β-AlIn0.25Ga0.75O3/β-Al0.5In0.5GaO3 on β-AlIn0.25Ga0.75O3(−201) | an ML model of a dielectric-dependent hybrid with spin–orbit coupling (remark: this method failed a lab check) | conduction band offset Ec(β-Al0.5In0.5GaO3) − Ec(β-AlIn0.25Ga0.75O3): -0.52 eV
β-AlGaO3/β-AlInxGa1−xO3 (x = 0.25) heterostructure on a (010) β-Ga2O3 substrate | an ML model of a dielectric-dependent hybrid with spin–orbit coupling (remark: this method failed a lab check) | conduction band offset Ec(β-AlIn0.25Ga0.75O3) − Ec(β-AlGaO3): -0.47 eV
AgNbO3/LaAlxSc1−xO3 (x = 0.25) heterostructure on a (001) NdScO3 substrate | an ML model of a dielectric-dependent hybrid with spin–orbit coupling (remark: this method failed a lab check) | conduction band offset Ec(LaAl0.25Sc0.75O3) − Ec(AgNbO3): 3.20 eV
β-(InxGa1−x)2O3 (x = 0.125)/β-(AlxGa1−x)2O3 (x = 0.375) heterostructure on a (010) β-Al0.25In0.5Ga1.25O3 substrate | an ML model of a dielectric-dependent hybrid with spin–orbit coupling (remark: this method failed a lab check) | conduction band offset Ec(β-Al0.75Ga1.25O3) − Ec(β-In0.25Ga1.75O3): 0.85 eV
PbTiO3/Pb0.5Ca0.5GeO3 on Ba0.5Pb0.5TiO3(001) | an ML model of a dielectric-dependent hybrid with spin–orbit coupling (remark: this method failed a lab check) | conduction band offset Ec(Pb0.5Ca0.5GeO3) − Ec(PbTiO3): -1.24 eV
β-AlxIn1−xGaO3 (x = 0.75)/β-(AlxGa1−x)2O3 (x = 0.25) heterostructure on a (010) β-Ga2O3 substrate | an ML model of a dielectric-dependent hybrid with spin–orbit coupling (remark: this method failed a lab check) | conduction band offset Ec(β-Al0.5Ga1.5O3) − Ec(β-Al0.75In0.25GaO3): -0.04 eV
BiAl0.25Sc0.75O3/Ca0.5Pb0.5Sn0.75Ge0.25O3 on BaTiO3(001) | an ML model of a dielectric-dependent hybrid with spin–orbit coupling (remark: this method failed a lab check) | conduction band offset Ec(Ca0.5Pb0.5Sn0.75Ge0.25O3) − Ec(BiAl0.25Sc0.75O3): -0.51 eV
β-(AlxGa1−x)2O3 (x = 0.75)/β-(AlxIn1−x)2O3 (x = 0.75) heterostructure on a (−201) β-Ga2O3 substrate | an ML model of a dielectric-dependent hybrid with spin–orbit coupling (remark: this method failed a lab check) | conduction band offset Ec(β-Al1.5In0.5O3) − Ec(β-Al1.5Ga0.5O3): -0.21 eV